Within ML-DFT (r2SCAN), Zr₁₆P₄CN₃ in No. 164 is found to have a modulus of rigidity (G) of 75 GPa.